These calculated values have been blurred a little, so none is exact

formula, case, functional, binding energy (positive if they attract) (Fermi level at the host's own trapped hole's level) [eV]
monoclinic Ga2O3, single In atom replacing Ga with an extra Li atom between lattice sites as its nearest neighbour, approximate HSE06, 0.32